formula	symmetry	functional	predicted electronic band gap [eV]
GaNb2P2O2	P-43m	ML-HSE	0.00
BeGe2P2	P21	ML-HSE	1.12
BaMgO4	P4/mmm	ML-HSE	3.67
TiAl4O8	Pmmn	ML-HSE	4.17
Ag2Mg2Ca2SbP11	C2	ML-HSE	1.27
Pd7CoSe8	P-4	ML-HSE	0.04
CsHBr2	Immm	ML-HSE	5.60
C18F26Br2O2	P-1	ML-HSE	5.16
Sn10Ga3Zn2Sr2Cs2	C2/c	ML-HSE	0.04
Cs3ScTe3	C2/c	ML-HSE	2.80
Ru2BaP2	I4/mmm	ML-HSE	0.00
MgTiRhGa	F-43m	ML-HSE	1.10
C2S5O	I-42m	ML-HSE	2.89
Cs2ScSbSe4	P2/m	ML-HSE	1.65
W2In7GdO14	Pmmn	ML-HSE	1.57
In3K2CsF12	P21	ML-HSE	6.59
In3Li3Ge5	P-43m	ML-HSEsol	0.36
Ga3In2Se5Br15N5	P21/c	ML-HSE	1.59
NbPaK2O6	P4mm	ML-HSE	4.47
VMgIn2O6	C2/m	ML-HSE	2.82
GeSeS	I212121	ML-HSE	2.71
MoInAuS4	P21	ML-HSE	1.56
Ga64Mg	P-43m	ML-HSE	0.00
InAcSe2	I41/amd	ML-HSE	0.98
CoCuTe6	R-3	ML-HSE	0.00
P8H32TiIr3Br24	Pm-3m	ML-GW (G₀W₀@r2SCAN)	1.80
CuC10O4H4S4Cl2	P-1	ML-HSE	1.60
AlIn2P3	I-4m2	ML-DD-RSH-CAM with spin-orbit coupling	2.20
MnAg2SO4	P-3m1	ML-HSE	2.11
Au2RhAgO4	Pnnm	ML-HSE	1.10
InV17S36	P2/m	ML-HSE06+D3	0.05
CeRbS2	R-3m	ML-HSE	3.00